These calculated values have been blurred a little, so none is exact.

Approximate r²SCAN (VASP, relaxed) puts the segregation energy from the bulk for In for Si in plane 2 (site 1, with 4 Si as neighbours) at a contact of amorphous Mo0.33Si0.67 on Si, sample 1 at -0.5 eV.
Our approximate HSE06 estimate of the metastable transition level above valence band (+5/+4) for C on O's site next to Mo on In's site in bixbyite In2O3 (Ia-3) (remark: a level of C_O–Mo_In may be missing) is 1.2 eV.
For N in Ti at 800 K, the free energy of segregation to grain boundaries at the approximate r2SCAN level of theory is -0.24 eV.
Approximate HSE06 | the Ge/Si(001) heterostructure with an interfacial Ge or Si atom replaced by Zn (incorporated dose: 1.69x10^14 at/cm2) | segregation energy (from the interior of Ge) | 0.17 eV
